Estimates for ideal, clean interfaces

Compound; Theory; Remark; Work of separation (WoS) [J/m²]
trigonal PtS2 (0001)/hexagonal SrIn2P2 (0001) junction; ML-predicted r2SCAN+rVV10; -; 0.9
tetragonal WSi2 (110)/cubic KZnF3 (110) junction; ML-predicted r2SCAN+rVV10; this method failed a lab check: work of separation; 1.1